Learned estimates of DFT results for possibly hypothetical materials (not first-principles results).

Calculations on a-Si–B–K–O (24.9 at.% Si, 7.1 at.% B, 5.2 at.% K and 62.9 at.% O) with ML-r2SCAN+rVV10 (remark: a learned potential made the glass) yield a formation energy of -2.84 eV/atom.

Calculations on Rb₁₆K₇CuRh₈Cl₄₈ [Cm] with ML-DFT-r2SCAN yield an energy of formation of -1.69 eV/atom.

With ML-DFT-r2SCAN, we obtain for the (110) surface of RbSnBi [Cmc21] an ionization energy of 3.13 eV.

Calculations on the (100) surface of Mg4Se3S [P21/c] with ML-r2SCAN+rVV10 yield an ionization energy of 5.91 eV.